* melt-quenched amorphous Ge33Sb48Se19: ML-r2SCAN+rVV10 (remark: a learned potential made the glass) Young's modulus E 37.6 GPa
* Cs2K6RbLi3Se6 in C2/m, (40-3) surface: ML-r2SCAN surface energy γ 0.27 J m-2
* AgCuAl2O4 in P-6m2: ML-r2SCAN+rVV10 E_form -2.27 eV atom⁻¹
* melt-quenched amorphous As6S60Te20Ti14: ML-r2SCAN (remark: a learned potential made the glass) ε(0) 16.6